Machine-learning estimates, not calculations

* CuAl₂(110)/CaAgAs(101̄0): ML-r²SCAN+rVV10 (remark: this method failed a lab check: work of separation) work of separation 1.89 J/m²
* LaSn₃(111)/Pd₄Se(100): ML-r²SCAN+rVV10 work of separation 3.04 J/m²
* WSi₂(001)/SnSe₂(0001): ML-r²SCAN+rVV10 (remark: this method failed a lab check: work of separation) work of separation 1.28 J/m²
* TiC(100)/Bi₂MgO₆(100): ML-r²SCAN+rVV10 (remark: this method failed a lab check: work of separation) work of separation 3.37 J/m²
* Pd(100)/CaCl₂(010): ML-r²SCAN+rVV10 (remark: this method failed a lab check: work of separation) work of separation 0.77 J/m²
* Y₄C₅(010)/LaCu₂(101̄1): ML-r²SCAN+rVV10 work of separation 2.23 J/m²
* Fm-3m YH2(110) on P42/mnm TaO2(100): ML-r²SCAN+rVV10 work of separation 1.86 J/m²
* Co₂MnAl(100)/CrB(010): ML-r²SCAN+rVV10 work of separation 6.29 J/m²
* YAlO₃(001)/Sr₃BiN(110): ML-r²SCAN+rVV10 work of separation 0.98 J/m²
* Mo₂N(001)/PtAs₂(100): ML-r²SCAN+rVV10 (remark: this method failed a lab check: work of separation) work of separation 2.74 J/m²
* ZrGe(010)/Cu₃Ge(001): ML-r²SCAN+rVV10 work of separation 2.41 J/m²
* ZnCr₂O₄(110)/LaRhO₃(001): ML-r²SCAN+rVV10 work of separation 2.89 J/m²
* I4/mcm Ta2Ni(110) on Fm-3m NiSi2(111): ML-r²SCAN+rVV10 work of separation 4.47 J/m²
* Tm₂O₂S(0001)/GaSe(0001) [P6₃/mmc]: ML-r²SCAN+rVV10 work of separation 0.44 J/m²
* Cs(110)/TbTe(100): ML-r²SCAN+rVV10 work of separation 0.48 J/m²
* ZrH₂(101)/Mo₂C(010): ML-r²SCAN+rVV10 work of separation 3.14 J/m²